# Neural-network predictions for materials that may not exist (not simulated directly)

AgMnGaSe3 (P-1)
functional: ML-r²SCAN
incompressibility K: 41 GPa

La12Te9SO2 (P3)
functional: ML-r²SCAN+rVV10
incompressibility K: 61 GPa

BaScMg2 (Fm-3m)
functional: ML-r²SCAN
incompressibility K: 29 GPa

CrAlF6 (P-31c)
functional: ML-r²SCAN+U
incompressibility K: 56 GPa

CaVO2(PO4) (P2_1/c)
functional: ML-r²SCAN
incompressibility K: 84 GPa

ordered Ga1.5In0.5O3 (R-3)
functional: ML-r²SCAN
incompressibility K: 203 GPa

La2Mg2Fe (I4/mmm)
functional: ML-r²SCAN
incompressibility K: 39 GPa

Mn17Zn2N4 (Pn-3m)
functional: ML-r²SCAN
incompressibility K: 115 GPa

Ti3W2Rh (P4/mmm)
functional: ML-r²SCAN
incompressibility K: 204 GPa

InFeTe2Pd (P-3m1)
functional: ML-r²SCAN+rVV10
incompressibility K: 41 GPa

ZnPd (P4/nmm)
functional: ML-r²SCAN
incompressibility K: 151 GPa

Sc5Ti2Se2 (Cmce)
functional: ML-r²SCAN
incompressibility K: 77 GPa

NH4P3O8 (P2_1/m)
functional: ML-r²SCAN+rVV10
incompressibility K: 23 GPa

Ba2Re6IrRu2W2 (Fm-3m)
functional: ML-r²SCAN
incompressibility K: 202 GPa

BiY4S7 (Cm)
functional: ML-r²SCAN+rVV10
incompressibility K: 71 GPa

C8H12CaN2O8 (P2_1/c)
functional: ML-r²SCAN+rVV10
incompressibility K: 28 GPa

Sr9La3Cu8Sn16 (P-6m2)
functional: ML-r²SCAN
incompressibility K: 51 GPa

Sc4GaAsMo2 (P2/m)
functional: ML-r²SCAN
incompressibility K: 106 GPa

YZr3As4 (R3)
functional: ML-r²SCAN
incompressibility K: 113 GPa

InBi3 (Pm-3m)
functional: ML-r²SCAN+rVV10
incompressibility K: 52 GPa

VW4Ta (R-3)
functional: ML-r²SCAN
incompressibility K: 282 GPa

Li2MnW2O8 (P1)
functional: ML-r²SCAN+U
incompressibility K: 97 GPa

La2Al2Ge3 (C2/m)
functional: ML-r²SCAN
incompressibility K: 67 GPa

TiVGe2 (Fm-3m)
functional: ML-r²SCAN
incompressibility K: 125 GPa